Estimates, from a fitted model

ML-estimated highest optical phonon frequency [meV]:
ErGa3B4O12 168
Cs2NiB2 121
KBiH2GeO5 239
Ba2V3FO9 127
Ba4CuPtWO9 96.1
O0.02N1.98 306
Cs3P 20.8
Bi2Se2.5S0.5 25.6